Surrogate-model predictions

Formula & Theory & Remark & Work of separation [J/m²] \\
\hline
Fm-3m Al(100) on R-3m MgCN2(11-20) & surrogate r2SCAN+rVV10 & this method failed a lab check: work of separation & 0.45 \\
C2/c MgGeO3(11-1) covered by Cmcm Pd3Te2(110) & surrogate r2SCAN+rVV10 & this method failed a lab check: work of separation & 0.85 \\
I-42m Ag2ZnSnS4(103) covered by I4/mmm MoSi2(101) & surrogate r2SCAN+rVV10 & this method failed a lab check: work of separation & 1.95 \\
Pm-3n Nb3Ge(100) covered by Fm-3m PrH2(110) & surrogate r2SCAN+rVV10 & - & 2.22 \\
Fdd2 Sr3As4(010) covered by P21/m ZrTe3(10-1) & surrogate r2SCAN+rVV10 & this method failed a lab check: work of separation & 0.78 \\
P63mc ZnS(0001)A covered by Pm-3m TiRu(111) & surrogate r2SCAN+rVV10 & this method failed a lab check: work of separation & 2.24 \\
P3121 IrGe4(0001) covered by P213 CoSi(111) & surrogate r2SCAN+rVV10 & - & 3.79 \\
Pb(111)/B-terminated HfB2(0001) interface & surrogate r2SCAN+rVV10 & this method has passed no lab check, and failed one on pairs that react & 2.17 \\